Approximate values from a learned model for real and hypothetical materials (not simulated directly):

amorphous Ni–Hf–Zr alloy (49 at.% Ni, 39 at.% Hf and 12 at.% Zr) by ML-DFT (r2SCAN) (remark: a learned potential made the glass) => density 11.32 g/cm3
amorphous yttrium aluminum oxide (Y₀.₇₅Al₀.₂₅O₁.₅) by ML-r2SCAN+rVV10 (remark: a learned potential made the glass) => density 4.73 g/cm3
amorphous Sc55Mo45 oxide by ML-r2SCAN+rVV10 (remark: a learned potential made the glass) => density 4.70 g/cm3
a-GaAlGeZnOx (Ga:Al:Ge:Zn = 29:26:24:21) by ML-r2SCAN+rVV10 (remark: a learned potential made the glass) => density 4.52 g/cm3
amorphous gallium aluminum oxide (Ga₀.₇₅Al₀.₂₅O₁.₅) by ML-r2SCAN+rVV10 (remark: a learned potential made the glass) => density 4.76 g/cm3
amorphous Zn67Ga27B6 oxide by ML-r2SCAN+rVV10 (remark: a learned potential made the glass) => density 5.21 g/cm3
amorphous tin indium silicon oxide (In/(Sn+In+Si) = 0.13, Si/(Sn+In+Si) = 0.04) by ML-r2SCAN+rVV10 (remark: a learned potential made the glass) => density 6.46 g/cm3
amorphous Sn65Ga20Zn15 oxide by ML-r2SCAN+rVV10 (remark: a learned potential made the glass) => density 6.29 g/cm3
amorphous Ti–Ni–W alloy (64 at.% Ti, 27 at.% Ni and 9 at.% W) by ML-DFT (r2SCAN) (remark: a learned potential made the glass) => density 6.92 g/cm3
a-In-Zn-Ga-O (cation ratio In:Zn:Ga = 60:31:9) by ML-r2SCAN+rVV10 (remark: a learned potential made the glass) => density 6.44 g/cm3
amorphous Hf67Si18Y15 oxide by ML-r2SCAN+rVV10 (remark: a learned potential made the glass) => density 7.60 g/cm3
amorphous silicon lanthanum oxide (La/(Si+La) = 0.2) by ML-r2SCAN+rVV10 (remark: a learned potential made the glass) => density 3.19 g/cm3
amorphous Zr40Hf37Fe23 oxide by ML-r2SCAN+rVV10 (remark: a learned potential made the glass) => density 7.01 g/cm3
a-SiZnCaOx (Si:Zn:Ca = 71:17:12) by ML-r2SCAN+rVV10 (remark: a learned potential made the glass) => density 2.74 g/cm3
a-AlSiNaOx (Al:Si:Na = 49:33:18) by ML-r2SCAN+rVV10 (remark: a learned potential made the glass) => density 2.58 g/cm3
a-B-Y-O (cation ratio B:Y = 82:18) by ML-r2SCAN+rVV10 (remark: a learned potential made the glass) => density 2.82 g/cm3
amorphous titanium silicon germanium oxide (Ti₀.₅Si₀.₃₇Ge₀.₁₃O₂) by ML-r2SCAN+rVV10 (remark: a learned potential made the glass) => density 3.11 g/cm3
a-Hf-Zr-O-N (cation ratio Hf:Zr = 94:6, N/(N+O) = 0.86) by ML-r2SCAN+rVV10 (remark: a learned potential made the glass) => density 10.16 g/cm3
a-AlHfBaOx (Al:Hf:Ba = 75:18:7) by ML-r2SCAN+rVV10 (remark: a learned potential made the glass) => density 4.73 g/cm3
amorphous Mg44In37Si15Ga4 oxide by ML-r2SCAN+rVV10 (remark: a learned potential made the glass) => density 4.71 g/cm3
amorphous Si48Ba37B15 oxynitride with 95% N by ML-r2SCAN+rVV10 (remark: a learned potential made the glass) => density 4.11 g/cm3
amorphous Ta59Al36Si5 oxide by ML-r2SCAN+rVV10 (remark: a learned potential made the glass) => density 6.13 g/cm3
amorphous Zr–Ti–Ni alloy (39 at.% Zr, 32 at.% Ti and 29 at.% Ni) by ML-DFT (r2SCAN) (remark: a learned potential made the glass) => density 6.48 g/cm3
a-SnInWAlOx (Sn:In:W:Al = 35:33:19:13) by ML-r2SCAN+rVV10 (remark: a learned potential made the glass) => density 6.43 g/cm3